# Approximate values from a learned model

Dy2PbPd2 (110) surface (P4/mbm, #127) by ML-DFT-r2SCAN → work function φ 3.93 eV
AgIn4P3 (211) surface (Im-3m, #229) by ML-DFT-r2SCAN → work function φ 4.38 eV
Cu3Mo4TiV24 (110) surface (Pmm2, #25) by ML-DFT-r2SCAN → work function φ 4.02 eV
Pd5SbZn (110) surface (P4/mmm, #123) by ML-DFT-r2SCAN → work function φ 4.60 eV
Am3SbO3 (C2/m), (20-1) surface by ML-DFT-r2SCAN → work function φ 3.20 eV
CaLaAuGa3 (Fmmm), (111) surface by ML-DFT-r2SCAN → work function φ 3.39 eV
SbCo3NiAl4 (Cmmm), (010) surface by ML-DFT-r2SCAN → work function φ 4.59 eV
CdN3Zr4 (10-10) surface (P6_3/mmc, #194) by ML-DFT (LDA) → work function φ 3.42 eV